| formula | symmetry | case | method | result |
|---|---|---|---|---|
| platinum(II) sulfate (PtSO4) | C2/c | for T = 300 K | ML-DFT-r2SCAN | isotopically pure lattice thermal conductivity 8.8 W/(m K) |
| Rb3Li2Mg3Fe2Au3Se10 | P2/m | temperature: 300 | ML-r²SCAN+rVV10 | mean lattice thermal conductivity with one isotope of each element at 300 K by the Boltzmann equation in r2SCAN 0.66 W/(m K) |
| Co2Sb4Se7S | P-4m2 | temperature: 300 | ML-r²SCAN+rVV10 | mean lattice thermal conductivity with one isotope of each element at 300 K by the Boltzmann equation in r2SCAN 1.60 W/(m K) |
| GeTe | Pnma | at 300 K | ML-r²SCAN+rVV10 | isotopically pure lattice thermal conductivity 3.4 W/(m K) |
| Zn2MnSbO6 | P1 | at 300 K | ML-r²SCAN+U | isotopically pure lattice thermal conductivity 5.7 W/(m K) |
| Na2GaPt3S6 | Fmmm | at 300 K | ML-r²SCAN+rVV10 | isotopically pure lattice thermal conductivity 2.09 W/(m K) |
| PaCrBi8Ir2O23 | P21 | for T = 300 K | ML-DFT-r2SCAN | isotopically pure lattice thermal conductivity 1.52 W/(m K) |
| Tc3Sn2GeO12 | P-1 | temperature: 300 | ML-DFT-r2SCAN | mean lattice thermal conductivity with one isotope of each element at 300 K by the Boltzmann equation in r2SCAN 20.1 W/(m K) |
| aluminum gallium phosphide AlGaP2 | Pna21 | - | ML-r²SCAN+rVV10 | mean lattice thermal conductivity with one isotope of each element at 300 K by the Boltzmann equation in r2SCAN 50 W/(m K) |
| As2SiO3 | Cmcm | temperature: 300 | ML-DFT-r2SCAN | mean lattice thermal conductivity with one isotope of each element at 300 K by the Boltzmann equation in r2SCAN 5.4 W/(m K) |
| FeHfSbO6 | P42nm | at 300 K | ML-r²SCAN+U | isotopically pure lattice thermal conductivity 13.5 W/(m K) |
| BeAl2SiN4 | I-42m | temperature: 300 | ML-DFT-r2SCAN | mean lattice thermal conductivity with one isotope of each element at 300 K by the Boltzmann equation in r2SCAN 124 W/(m K) |
| Sr6Th2In2Ge2S17 | P2221 | for T = 300 K | ML-r²SCAN+rVV10 | isotopically pure lattice thermal conductivity 0.81 W/(m K) |
| strontium lithium scandium oxide Sr4Li3ScO9 | Pm-3n | for T = 300 K | ML-DFT-r2SCAN | isotopically pure lattice thermal conductivity 2.83 W/(m K) |
| MgBeS2 | I-42d | temperature: 300 | ML-r²SCAN+rVV10 | mean lattice thermal conductivity with one isotope of each element at 300 K by the Boltzmann equation in r2SCAN 24.4 W/(m K) |
| holmium gallium oxide HoGaO3 | P-1 | for T = 300 K | ML-DFT-r2SCAN | isotopically pure lattice thermal conductivity 4.7 W/(m K) |
| Sc2Cr4Fe2Ir2O15 | R3 | for T = 300 K | ML-r²SCAN+U | isotopically pure lattice thermal conductivity 11.2 W/(m K) |
| rhombohedral lanthanum cobalt manganite | - | for T = 300 K | ML-r²SCAN+U | isotopically pure lattice thermal conductivity 2.40 W/(m K) |
| GaAlS2 | C2/c | at 300 K | ML-r²SCAN+rVV10 | isotopically pure lattice thermal conductivity 2.46 W/(m K) |
| potassium manganese cadmium fluoride K3MnCd2F12 | Cmc21 | for T = 300 K | ML-r²SCAN+U | isotopically pure lattice thermal conductivity 0.68 W/(m K) |
| KPrZnTe3 | Cmcm | at 300 K | ML-r²SCAN+rVV10 | isotopically pure lattice thermal conductivity 0.88 W/(m K) |
| gadolinium hafnium oxide Gd2HfO5 | Pnma | - | ML-DFT-r2SCAN | mean lattice thermal conductivity with one isotope of each element at 300 K by the Boltzmann equation in r2SCAN 6.3 W/(m K) |
| manganese gallium aluminum oxide MnGa14AlO24 | C2 | - | ML-r²SCAN+rVV10 | mean lattice thermal conductivity with one isotope of each element at 300 K by the Boltzmann equation in r2SCAN 11.5 W/(m K) |
| barium yttrium aluminum selenide Ba2YAlSe5 | I4/mmm | for T = 300 K | ML-r²SCAN+rVV10 | isotopically pure lattice thermal conductivity 1.48 W/(m K) |